## cobalt gold nitride (Co₃AuN) [Pm-3m, no. 221]
ML-r²SCAN results
specific heat capacity at constant volume c<sub>V</sub> (T = 298 K): 0.273 J/g·K

## Ca<sub>3</sub>ZrSi<sub>12</sub> [P2/m]
ML-r²SCAN results
specific heat capacity at constant volume c<sub>V</sub> (T = 298 K): 0.633 J/g·K

## Tb<sub>2</sub>Co<sub>2</sub>Br [P6<sub>3</sub>/mmc]
ML-r²SCAN results
specific heat capacity at constant volume c<sub>V</sub> (T = 298 K): 0.231 J/g·K

## Li2Ba3UO6 [Cm]
ML-r2SCAN+U results
specific heat capacity at constant volume c<sub>V</sub> (T = 298 K): 0.341 J/g·K

## LiMn2FeO4 [I-42m]
ML-r2SCAN+U results
specific heat capacity at constant volume c<sub>V</sub> (T = 298 K): 0.663 J/g·K

## Ba<sub>3</sub>Ni<sub>3</sub>Sc<sub>4</sub>O<sub>12</sub> [P2<sub>1</sub>]
ML-r²SCAN results
specific heat capacity at constant volume c<sub>V</sub> (T = 298 K): 0.464 J/g·K

## RhSbS [P2<sub>1</sub>3]
ML-r²SCAN results
specific heat capacity at constant volume c<sub>V</sub> (T = 298 K): 0.264 J/g·K

## LuCa2Te4 [Fd-3m]
ML-r²SCAN results
specific heat capacity at constant volume c<sub>V</sub> (T = 298 K): 0.223 J/g·K

## kesterite Cu<sub>2</sub>ZnGeTe<sub>4</sub>
ML-r²SCAN results
specific heat capacity at constant volume c<sub>V</sub> (T = 298 K): 0.247 J/g·K

## LaWB<sub>4</sub> [Pbam]
ML-r²SCAN results
specific heat capacity at constant volume c<sub>V</sub> (T = 298 K): 0.279 J/g·K

## Ca<sub>3</sub>HfMn<sub>9</sub>WO<sub>19</sub> [Cmm2]
ML-r2SCAN+U results
specific heat capacity at constant volume c<sub>V</sub> (T = 298 K): 0.509 J/g·K

## LiZn2GaSe4 [I-42m]
ML-r²SCAN results
specific heat capacity at constant volume c<sub>V</sub> (T = 298 K): 0.356 J/g·K

## ordered SrTe<sub>0.2</sub>Se<sub>0.8</sub> [I4/m]
ML-r2SCAN+rVV10 results
specific heat capacity at constant volume c<sub>V</sub> (T = 298 K): 0.276 J/g·K

## BiIrSe [P2<sub>1</sub>/c]
ML-r²SCAN results
specific heat capacity at constant volume c<sub>V</sub> (T = 298 K): 0.150 J/g·K

## KCaBeCl5 [C2/c]
ML-r2SCAN+rVV10 results
specific heat capacity at constant volume c<sub>V</sub> (T = 298 K): 0.676 J/g·K

## Rb<sub>3</sub>CeY<sub>2</sub>Se<sub>6</sub> [C2/m]
ML-r2SCAN+rVV10 results
specific heat capacity at constant volume c<sub>V</sub> (T = 298 K): 0.275 J/g·K

## stannic selenite (Sn(SeO<sub>3</sub>)<sub>2</sub>) [Pa-3]
ML-r²SCAN results
specific heat capacity at constant volume c<sub>V</sub> (T = 298 K): 0.447 J/g·K

## Re<sub>5</sub>Si<sub>3</sub> [P6<sub>3</sub>/mcm]
ML-r²SCAN results
specific heat capacity at constant volume c<sub>V</sub> (T = 298 K): 0.175 J/g·K

## Hf<sub>5</sub>Zn<sub>2</sub>In<sub>3</sub>GaAg<sub>3</sub> [P31m]
ML-r²SCAN results
specific heat capacity at constant volume c<sub>V</sub> (T = 298 K): 0.192 J/g·K

## Ni7Se2 [P-4m2]
ML-r²SCAN results
specific heat capacity at constant volume c<sub>V</sub> (T = 298 K): 0.370 J/g·K

## BiSr<sub>2</sub>O<sub>2</sub>(PO<sub>4</sub>) [Pnma]
ML-r²SCAN results
specific heat capacity at constant volume c<sub>V</sub> (T = 298 K): 0.370 J/g·K

## K<sub>3</sub>AlTeO<sub>5</sub> [Cm]
ML-r²SCAN results
specific heat capacity at constant volume c<sub>V</sub> (T = 298 K): 0.575 J/g·K

## Li2TeO4 [P21/c]
ML-r²SCAN results
specific heat capacity at constant volume c<sub>V</sub> (T = 298 K): 0.617 J/g·K

## AsNF3 [C2/c]
ML-r2SCAN+rVV10 results
specific heat capacity at constant volume c<sub>V</sub> (T = 298 K): 0.654 J/g·K

## NaMgInSe<sub>3</sub> [Cm]
ML-r2SCAN+rVV10 results
specific heat capacity at constant volume c<sub>V</sub> (T = 298 K): 0.356 J/g·K

## Ca<sub>2</sub>Sn<sub>3</sub>O<sub>8</sub> [C2/m]
ML-r2SCAN+U results
specific heat capacity at constant volume c<sub>V</sub> (T = 298 K): 0.445 J/g·K

## YNb<sub>2</sub>O<sub>5</sub>N [P2<sub>1</sub>/c]
ML-r2SCAN+U results
specific heat capacity at constant volume c<sub>V</sub> (T = 298 K): 0.453 J/g·K

## samarium gold scandium oxide (SmAu₃Sc₄O₁₂) [Im-3, no. 204]
ML-r²SCAN results
specific heat capacity at constant volume c<sub>V</sub> (T = 298 K): 0.345 J/g·K

## SrCaCuGe<sub>3</sub> [Fmmm]
ML-r²SCAN results
specific heat capacity at constant volume c<sub>V</sub> (T = 298 K): 0.351 J/g·K

## HfVP [Pnma]
ML-r²SCAN results
specific heat capacity at constant volume c<sub>V</sub> (T = 298 K): 0.252 J/g·K

## SrSb [P-6m2]
ML-r2SCAN+rVV10 results
specific heat capacity at constant volume c<sub>V</sub> (T = 298 K): 0.232 J/g·K

## Sr<sub>6</sub>YCo(BO<sub>3</sub>)<sub>6</sub> [P-1]
ML-r2SCAN+U results
specific heat capacity at constant volume c<sub>V</sub> (T = 298 K): 0.529 J/g·K